Estimates, from a fitted model

# ML-estimated energy gap [eV]
RbTa3O8 | 4.01
MgAl₂Te₄ (magnesium aluminum telluride) | 2.67
Hf₀.₅₇Se₂Ti₀.₄₃ | 0.37
Ca2(H4IrO6)(H6IrO6)·2H2O | 1.89
KMg₀.₈Pd₀.₂H₃ (potassium magnesium palladium hydride) | 3.33
Ga2Bi12Se12S9 | 0.69
BaO₀.₂₅Se₀.₇₅ | 3.11
BeZn₇Te₅Se₃ | 2.45